Compound & Space group & Method & Result \\
\hline
VCdCaO$_3$Te & P2$_1$/m, no. 11 & ML-DFT (r2SCAN) & optical permittivity ε$_{opt}$ 6.20 \\
NbTiYO$_6$ & P2$_1$/c, no. 14 & ML-r²SCAN+U & optical permittivity ε$_{opt}$ 4.93 \\
Nb$_2$SrO$_6$ & Pnma, no. 62 & ML-HSE06, on the structure from r²SCANh & ε$_∞$ (HSE06) 4.46 \\
ScLiO$_2$ & R$\bar{3}$m, no. 166 & ML-hybrid DFT (HSE06) & optical permittivity ε$_{opt}$ 3.64 \\
Pb$_4$Cr$_3$Mn$_5$Sr$_2$O$_{24}$ & P$\bar{1}$, no. 2 & ML-hybrid DFT (HSE06) & optical permittivity ε$_{opt}$ 5.56 \\
VCdO$_3$Cl & Pm$\bar{3}$, no. 200 & ML-DFT (r2SCAN) & r2SCAN-calculated ε$_{inf}$ 3.79 \\
Zr$_8$Hf$_7$CrO$_{32}$ & I$\bar{4}$2m, no. 121 & ML-DFT (r2SCAN) & r2SCAN-calculated ε$_{inf}$ 5.18 \\
NiYF$_5$ & C2/c, no. 15 & ML-hybrid DFT (HSE06) & optical permittivity ε$_{opt}$ 2.17 \\
HfSrN$_2$ & R$\bar{3}$m, no. 166 & ML-r²SCANh & optical permittivity ε$_{opt}$ 7.68 \\
Ni$_3$SbAsO$_8$ & P1, no. 1 & ML-hybrid DFT (HSE06) & optical permittivity ε$_{opt}$ 4.02 \\
Ga$_3$InN$_4$ & Pmc2$_1$, no. 26 & ML-DFT (r2SCAN) & r2SCAN-calculated ε$_{inf}$ 5.97 \\
Sr$_9$ZnTe$_8$Pt$_2$S$_6$ & P$\bar{6}$c2, no. 188 & ML-DFT (r2SCAN) & r2SCAN-calculated ε$_{inf}$ 7.22 \\
C6H6I2N2O & P-1 & ML-DFT-PBEsol & optical permittivity ε$_{opt}$ 3.94 \\
Ag2CuO(SeO3) & P-1 & ML-DFT (r2SCAN) & optical permittivity ε$_{opt}$ 5.58 \\
CrGeSbO$_6$ & P4$_2$nm, no. 102 & ML-HSE06, on the structure from r²SCAN+U & optical permittivity ε$_{opt}$ 4.23 \\
CdHg$_2$Cs$_2$Se$_3$S & C2/m, no. 12 & ML-DFT (r2SCAN) & r2SCAN-calculated ε$_{inf}$ 5.02 \\
Sc$_2$CuO$_4$ & Pna2$_1$, no. 33 & ML-r²SCANh & optical permittivity ε$_{opt}$ 4.49 \\
Be$_3$Cd$_2$Te$_5$ & Cmc2$_1$, no. 36 & ML-DFT (r2SCAN) & r2SCAN-calculated ε$_{inf}$ 7.26 \\
Tl$_2$TeCl$_6$ & P2$_1$/c, no. 14 & ML-hybrid DFT (HSE06) & optical permittivity ε$_{opt}$ 4.08 \\
HgFr$_4$Cl$_6$ & R$\bar{3}$c, no. 167 & ML-r²SCAN+U+rVV10 and HSE06 & optical permittivity ε$_{opt}$ 2.80 \\
Mn$_2$FeO$_6$Cr & C2/m, no. 12 & ML-DFT (r2SCAN) & r2SCAN-calculated ε$_{inf}$ 7.55 \\
Zn2SnSiP4 & I-4 & ML-DFT (r2SCAN) & optical permittivity ε$_{opt}$ 10.0 \\
ScSiO$_3$ & P4$_1$2$_1$2, no. 92 & ML-r²SCANh & optical permittivity ε$_{opt}$ 3.61 \\
CdBaAsH & P4/nmm, no. 129 & ML-DFT (r2SCAN) & r2SCAN-calculated ε$_{inf}$ 8.7 \\
Mo$_3$GdNiKO$_{12}$ & C2, no. 5 & ML-HSE06, on the structure from r²SCAN+U & optical permittivity ε$_{opt}$ 3.67 \\
AlCuAsSe$_4$ & P$\bar{1}$, no. 2 & ML-DFT (r2SCAN) & optical permittivity ε$_{opt}$ 9.2 \\
AgBO$_2$ & C2, no. 5 & ML-DFT (r2SCAN) & optical permittivity ε$_{opt}$ 3.48 \\
Ti$_4$CaBa$_3$O$_{12}$ & Pm, no. 6 & ML-hybrid DFT (HSE06) & optical permittivity ε$_{opt}$ 4.96 \\
Co$_3$ZnMn$_2$O$_8$ & C2/m, no. 12 & ML-hybrid DFT (HSE06) & optical permittivity ε$_{opt}$ 5.46 \\
Pb2Ti3O8 & P63mc & ML-r²SCANh & optical permittivity ε$_{opt}$ 5.40 \\
TcMg$_6$O$_8$ & Fm$\bar{3}$m, no. 225 & ML-DFT (r2SCAN) & optical permittivity ε$_{opt}$ 3.50 \\
C3H4CdIN3S & P21/c & ML-r²SCAN and r²SCAN+rVV10 & optical permittivity ε$_{opt}$ 3.19 \\